Estimated by a model fitted to DFT

| Compound | Symmetry | System | Functional | Result |
|---|---|---|---|---|
| BN | F-43m | Cd on B's site next to Mo on B's site | ML-HSE | association energy for Fermi energy at the conduction band edge (energy released on pairing) -0.05 eV |
| low quartz (silicon(IV) oxide) | - | oxygen interstitial complexed with fluorine at the oxygen position | ML-HSE | association energy for F_O[+1] + O_i[−2] ⇌ (F_O–O_i)[−1] (energy released on pairing) 5.5 eV |
| monoclinic hafnium dioxide | - | iodine at the oxygen position complexed with carbon at the hafnium position | surrogate HSE | association energy for C_Hf[−4] + I_O[+1] ⇌ (C_Hf–I_O)[−3] (energy released on pairing) 3.81 eV |
| cubic gallium monoarsenide | - | hafnium at the gallium position complexed with arsenic on the gallium site | estimated HSE | association energy for As_Ga[+2] + Hf_Ga[+1] ⇌ (As_Ga–Hf_Ga)[+3] (energy released on pairing) -0.55 eV |
| wurtzite aluminium nitride | P6_3mc, hexagonal | nickel interstitial complexed with zinc at the aluminum position | ML-estimated HSE | association energy for neutral pair from neutral constituents (energy released on pairing) 2.7 eV |
| α-quartz germanium oxide | - | scandium at the germanium position complexed with calcium at the germanium position | estimated HSE | association energy for neutral pair from neutral constituents (energy released on pairing) 1.77 eV |
| B3 aluminium arsenide | - | strontium at the aluminum position complexed with molybdenum at the aluminum position | surrogate HSE | association energy for Fermi energy at mid-gap (energy released on pairing) 0.51 eV |
| monoclinic gallia | - | tin at the gallium position complexed with nitrogen at the oxygen position | ML-predicted HSE | association energy for neutral pair from neutral constituents (energy released on pairing) 2.48 eV |
| C-type scandium(III) oxide | - | scandium vacancy defect complexed with tellurium at the oxygen position | ML-predicted HSE | association energy for Te_O[0] + v_Sc[−3] ⇌ (Te_O–v_Sc)[−3] (energy released on pairing) 1.89 eV |
| zinc-blende SiGe | F-43m | La on Ge's site next to O on Si's site, an ordered alloy | estimated HSE | association energy for La_Ge[0] + O_Si[0] ⇌ (La_Ge–O_Si)[0] (energy released on pairing) 2.21 eV |
| β-trisilicon tetranitride | - | carbon at the silicon position complexed with arsenic at the silicon position | ML-HSE | association energy for As_Si[−3] + C_Si[−2] ⇌ (As_Si–C_Si)[−5] (energy released on pairing) -0.23 eV |
| 4H-carborundum | - | silicon interstitial complexed with chlorine at the carbon position | ML-predicted HSE | association energy for Cl_C[+3] + Si_i[+2] ⇌ (Cl_C–Si_i)[+5] (energy released on pairing) -3.29 eV |
| bixbyite In2O3 | Ia-3 | Ca on In's site next to Nb on In's site | ML-HSE | association energy for Fermi energy at mid-gap (energy released on pairing) 1.01 eV |
| diamond cubic Si | Fd-3m | interstitial Cu next to interstitial F | ML-estimated HSE | association energy for Cu_i[+1] + F_i[+1] ⇌ (Cu_i–F_i)[+2] (energy released on pairing) -0.2 eV |
| wurtzite GaN | P63mc | B on Ga's site next to interstitial Ni | estimated HSE | association energy for B_Ga[0] + Ni_i[+2] ⇌ (B_Ga–Ni_i)[+2] (energy released on pairing) 1.03 eV |
| wurtzite beryllium monoxide | - | sulfur at the oxygen position complexed with lithium at the beryllium position | estimated HSE | association energy for Li_Be[−1] + S_O[+2] ⇌ (Li_Be–S_O)[+1] (energy released on pairing) 2.4 eV |
| ordered Hf0.5Zr0.5O2 | Pc, monoclinic | zinc at the zirconium position complexed with manganese at the zirconium position, ordered alloy | ML-predicted HSE | association energy for Mn_Zr[+1] + Zn_Zr[−1] ⇌ (Mn_Zr–Zn_Zr)[0] (energy released on pairing) 0.68 eV |
| alpha-tin(II) oxide | - | tin vacancy defect complexed with iron at the tin position | estimated HSE | association energy for neutral pair from neutral constituents (energy released on pairing) 1.12 eV |
| fluorite calcium difluoride | - | titanium at the calcium position complexed with strontium at the calcium position | ML-estimated HSE | association energy for Sr_Ca[0] + Ti_Ca[−1] ⇌ (Sr_Ca–Ti_Ca)[−1] (energy released on pairing) 0.23 eV |
| cubic BAs | F-43m | Ge on B's site next to Ti on B's site | ML-estimated HSE | association energy for Fermi energy at mid-gap (energy released on pairing) -0.13 eV |
| wurtzite zinc monoxide | P6_3mc, hexagonal | manganese at the zinc position complexed with chlorine at the oxygen position | ML-predicted HSE | association energy for Cl_O[+1] + Mn_Zn[0] ⇌ (Cl_O–Mn_Zn)[+1] (energy released on pairing) 0.15 eV |
| InGaZnO4 (indium gallium zinc oxide) | P2/m, monoclinic | hydrogen interstitial complexed with germanium at the gallium position, ordered alloy | ML-predicted HSE | association energy for Ge_Ga[+1] + H_i[+1] ⇌ (Ge_Ga–H_i)[+2] (energy released on pairing) -0.33 eV |
| zinc-blende gallium monophosphide | F-43m, cubic | indium at the gallium position complexed with aluminum at the gallium position | ML-predicted HSE | association energy for Fermi energy at the conduction band edge (energy released on pairing) 0.02 eV |
| cubic yttrium(III) oxide | Ia-3, cubic | nitrogen interstitial complexed with potassium at the yttrium position | estimated HSE | association energy for Fermi energy at mid-gap (energy released on pairing) 0.64 eV |
| tetragonal SrTiO3 | I4/mcm | Fe on Ti's site next to Si on O's site | ML-predicted HSE | association energy for Fe_Ti[−1] + Si_O[−2] ⇌ (Fe_Ti–Si_O)[−3] (energy released on pairing) 0.28 eV |
| sinoite (disilicon dinitride oxide) | - | zinc at the silicon position complexed with phosphorus at the silicon position | ML-estimated HSE | association energy for neutral pair from neutral constituents (energy released on pairing) 5.6 eV |
| C | Fd-3m | As on C's site next to interstitial vanadium (V, which isn't a vacancy) | ML-predicted HSE | association energy for As_C[+1] + vanadium_i[+2] ⇌ (As_C–vanadium_i)[+3] (energy released on pairing) -1.58 eV |
| cubic zinc telluride | - | nitrogen at the tellurium position complexed with gallium at the zinc position | surrogate HSE | association energy for neutral pair from neutral constituents (energy released on pairing) 2.84 eV |
| m-zirconium oxide | - | cadmium at the zirconium position complexed with barium at the zirconium position | ML-estimated HSE | association energy for Fermi level at the host's own trapped hole's level (energy released on pairing) 0.66 eV |
| 2H-WSe2 | P63/mmc | K on W's site next to Zn on W's site | ML-predicted HSE | association energy for Fermi energy at mid-gap (energy released on pairing) 1.37 eV |
| rutile tin(IV) oxide | - | hydrogen interstitial complexed with barium at the tin position | ML-estimated HSE | association energy for neutral pair from neutral constituents (energy released on pairing) 2.91 eV |
| alpha-aluminium oxide | - | oxygen vacancy defect complexed with iron at the aluminum position | ML-predicted HSE | association energy for Fermi energy at mid-gap (energy released on pairing) 1.69 eV |